Machine-learning estimates, not calculations

{"compound": "I4/mcm CuAl2(110) on Fm-3m PbSe(111)", "method": "estimated r2SCAN+rVV10", "remark": "this method failed a lab check: work of separation", "work of separation (WoS) [J/m²]": 0.8}
{"compound": "ZrTe5(010)/BaMg2As2(0001) stack", "method": "estimated r2SCAN+rVV10", "remark": "this method failed a lab check: work of separation", "work of separation (WoS) [J/m²]": 0.3}
{"compound": "PdHg(111)/SrHg(100) stack", "method": "estimated r2SCAN+rVV10", "work of separation (WoS) [J/m²]": 2.4}
{"compound": "Sc3InN(110)/Ti3SiC2(10-12) stack", "method": "estimated r2SCAN+rVV10", "work of separation (WoS) [J/m²]": 2.4}
{"compound": "P21/m ZrSe3(001) on P4/nmm AcOCl(001)", "method": "estimated r2SCAN+rVV10", "work of separation (WoS) [J/m²]": 0.3}
{"compound": "HfMo2(100)/LaCuO3(10-14) stack", "method": "estimated r2SCAN+rVV10", "work of separation (WoS) [J/m²]": 5.6}
{"compound": "tetragonal HfO2(001)/Ag3PSe4(110) stack", "method": "estimated r2SCAN+rVV10", "work of separation (WoS) [J/m²]": 0.4}
{"compound": "Pt(111) on B-ended MgB2(0001) (aluminium diboride structure)", "method": "estimated r2SCAN+rVV10", "remark": "this method has passed no lab check, and failed one on pairs that react", "interfacial cleavage energy [J/m²]": 4.3}
{"compound": "Nb(100)/Bi2O2Te(103) stack", "method": "estimated r2SCAN+rVV10", "remark": "this method failed a lab check: work of separation", "work of separation (WoS) [J/m²]": 2.8}
{"compound": "P4/mbm Hf3Si2(110) on P-6m2 WC(10-11)", "method": "estimated r2SCAN+rVV10", "work of separation (WoS) [J/m²]": 4.5}
{"compound": "CaIn2P2(0001)/AgInS2(101) stack", "method": "estimated r2SCAN+rVV10", "work of separation (WoS) [J/m²]": 1.4}
{"compound": "Nb3Ge(111)/Co2MnAl(111) stack", "method": "estimated r2SCAN+rVV10", "work of separation (WoS) [J/m²]": 4.9}
{"compound": "P4/mmm CoPt(100) on Fm-3m YH2(110)", "method": "estimated r2SCAN+rVV10", "work of separation (WoS) [J/m²]": 3.8}
{"compound": "TaSi2(10-10)/LaCd(100) stack", "method": "estimated r2SCAN+rVV10", "work of separation (WoS) [J/m²]": 3.1}
{"compound": "P63/mmc V2AlC(0001) on P63/mmc Ti2GaN(0001)", "method": "estimated r2SCAN+rVV10", "work of separation (WoS) [J/m²]": 5.6}
{"compound": "V2AlC(0001)/Fe(100) stack", "method": "estimated r2SCAN+rVV10", "work of separation (WoS) [J/m²]": 5.1}
{"compound": "YPd3(100)/NiSi(011) stack", "method": "estimated r2SCAN+rVV10", "work of separation (WoS) [J/m²]": 3.6}
{"compound": "YB4(110)/CuAl(10-1) stack", "method": "estimated r2SCAN+rVV10", "work of separation (WoS) [J/m²]": 3.5}
{"compound": "Ir(100)/CaTi2O4(001) stack", "method": "estimated r2SCAN+rVV10", "work of separation (WoS) [J/m²]": 2.8}
{"compound": "P6/mmm TiB2(10-12) on I-42d AgGaTe2(110)", "method": "estimated r2SCAN+rVV10", "remark": "this method failed a lab check: work of separation", "work of separation (WoS) [J/m²]": 2}
{"compound": "orthorhombic BaTiO3(100)/PbBrF(001) stack", "method": "estimated r2SCAN+rVV10", "work of separation (WoS) [J/m²]": 0.5}
{"compound": "Pmmn CuTe(001) on I4/mcm Ba3SiO5(110)", "method": "estimated r2SCAN+rVV10", "remark": "this method failed a lab check: work of separation", "work of separation (WoS) [J/m²]": 0.4}
{"compound": "P6/mmm TaB2(0001) on P-3m1 PdTe2(0001)", "method": "estimated r2SCAN+rVV10", "work of separation (WoS) [J/m²]": 2.7}
{"compound": "P-6m2 TaN(11-20) on I-42d CuInS2(101)", "method": "estimated r2SCAN+rVV10", "remark": "this method failed a lab check: work of separation", "work of separation (WoS) [J/m²]": 2.3}